Cu2CdSiTe4 (001) with a Pd2B (010) overlayer
functional: ML-r²SCAN+rVV10
remark: this method failed a lab check
work per unit area to separate the interface into two free surfaces: 1.3 J/m2

Re(0001) on SrSnO3(001) (orthorhombic perovskite structure)
functional: ML-r²SCAN+rVV10
remark: this method failed a lab check
reversible work per unit area to separate the interface into two free surfaces: 2.4 J/m2

InxGa1−xAs (x = 0.6875)/In0.1875Al0.8125As0.375P0.3125Sb0.3125 interface on GaAs0.3125Sb0.6875(001)
functional: ML-HSE06+SOC
remark: this method failed a lab check
valence band offset (first layer relative to the second layer): 0.1 eV

Si (111)–Ti3Au interface, with Ga segregation
functional: ML-r²SCAN with HSE06 band edges
remark: this method failed a lab check
Schottky barrier to the conduction band: 0.4 eV

NaScTi2O6 [#148]
functional: ML-PBE0
static dielectric constant: 18

ThSiO4 (110)/RbI (110) stack
functional: ML-r²SCAN+rVV10 with HSE06 band edges
valence band offset (film relative to the substrate): -1.7 eV

Au30OsSi9 [#115], (100)-oriented surface
functional: ML-RPBE
ΔE_H (RPBE): -0.1 eV

Sr2Nb2O7 [Cmc21], Nb and Sr on each other's sites, charge: 0
functional: ML-r2SCAN
formation energy of a close antisite pair: 3.7 eV

Zn2Si3CN2O3 [#186]
functional: ML-r²SCAN+rVV10
estimated band gap: 3.5 eV

Tb4Ge3Se12 [#14]
functional: ML-HSE06
remark: 4f levels left out
estimated band gap: 2.0 eV

Cu (100)/single-layer SnS junction
functional: ML-r²SCAN+rVV10 with HSE06 band edges
remark: this method failed a lab check
Schottky barrier to the conduction band: 0.8 eV

Cs6ZnSe4 [#186]
functional: ML-r2SCAN
electronic part of the relative permittivity at the r²SCAN level: 3.9